Calculated results with some random noise added

{"formula": "cubic Sc2O3", "sg": "Ia-3", "case": "Si on Sc's site next to Si on Sc's site", "xc": "approximate HSE06", "remark": "the host may rearrange around Si_Sc–Si_Sc(+4)", "complex binding energy for (Si_Sc-Si_Sc)⁴⁺ formed from Si_Sc⁺ + Si_Sc⁺ + 2 h⁺ (energy released on pairing) [eV]": 0.93}
{"formula": "Si", "case": "Zn–Zn defect pair (Zn_Si–Zn_Si)", "xc": "approximate HSE06", "complex binding energy for (Zn_Si-Zn_Si)²⁻ formed from Zn_Si⁻ + Zn_Si⁻ (energy released on pairing) [eV]": 1.27}